Learned estimates of DFT results for real and hypothetical materials.

AuNi3Li [Cm] was studied in ML-r2SCAN, where its localized surface plasmon resonance quality factor −ε_1/ε_2 at 633 nm equals 0.51.

Rh2Nb5Mg5 [C2/m] was studied in ML-r2SCAN, where its localized surface plasmon resonance quality factor −ε_1/ε_2 at 633 nm equals 0.15.

Au7Pt24Sn32GaLa16 [P-4m2] was studied in ML-r2SCAN, where its localized surface plasmon resonance quality factor −ε_1/ε_2 at 633 nm equals 0.05.

CuZr4P [P4/mcc] was studied in ML-r2SCAN, where its localized surface plasmon resonance quality factor −ε_1/ε_2 at 633 nm equals 0.15.

Mn6V3Fe5Ni10 [I4/mmm] was studied in ML-r2SCAN, where its localized surface plasmon resonance quality factor −ε_1/ε_2 at 633 nm equals 0.06.

Al4IrAuSi2 [P4/mmm] was studied in ML-r2SCAN, where its localized surface plasmon resonance quality factor −ε_1/ε_2 at 633 nm equals 0.25.

Pd6SiAs [P4/mmm] was studied in ML-r2SCAN, where its localized surface plasmon resonance quality factor −ε_1/ε_2 at 633 nm equals 0.08.

Within ML-r2SCAN, Sr2Se5Sb4 [Fmmm] is found to have a localized surface plasmon resonance quality factor −ε_1/ε_2 at 633 nm of 0.06.

Sn2Au5Sr [Immm] was studied in ML-r2SCAN, where its localized surface plasmon resonance quality factor −ε_1/ε_2 at 633 nm equals 0.45.

CaMgGeAu [Ama2] was studied in ML-r2SCAN, where its localized surface plasmon resonance quality factor −ε_1/ε_2 at 633 nm equals 0.03.

Zn11PtY [C2/m] was studied in ML-r2SCAN, where its localized surface plasmon resonance quality factor −ε_1/ε_2 at 633 nm equals 0.46.

TiY2N2 [Cmm2] was studied in ML-r2SCAN, where its localized surface plasmon resonance quality factor −ε_1/ε_2 at 633 nm equals 0.03.